Estimates, from a fitted model

# ML-estimated bandgap [eV]; ML-estimated highest phonon frequency ω_max [wavenumbers]; ML-estimated zero-frequency dielectric constant; ML-estimated Debye temperature Θ_D [K]; ML-estimated thermal conductivity [W/(cm K)]
InP0.7Sb0.3: 0.82 312 14.2 261 0.087
CaNaAs (calcium sodium arsenide): 1.45 224 13.9 328 0.0260
Ca7Na2Se4Br4O14: 4.69 787 8.4 306 0.0129
Tb2S1.6Se0.4CN2: 2.83 1712 12.4 265 0.0323
ReAg2Cl5.94Br0.06: 1.87 354 7.6 146 0.0054
BaNa2SnS3.8Se0.2: 2.99 371 10.7 235 0.0103
LaCu1.3Zn0.7O4 (lanthanum copper zinc oxide): 1.32 636 21.7 412 0.0304
TlMnP2S7: 2.40 614 10.7 210 0.0123